Estimated by a model fitted to DFT

ML-predicted HSE06 run on w-aluminum nitride, manganese–yttrium defect pair (Mnᵢ–Y_Al) finished: binding energy Eb for Y_Al⁰ + Mnᵢ⁴⁺ → (Y_Al–Mnᵢ)⁴⁺ (energy released on pairing) = 0.2 eV
estimated HSE06 run on monoclinic hafnia [P2₁/c], molybdenum–copper defect pair (Mo_Hf–Cu_Hf) finished: binding energy Eb for Cu_Hf³⁻ + Mo_Hf⁺ → (Cu_Hf–Mo_Hf)²⁻ (energy released on pairing) = 1.05 eV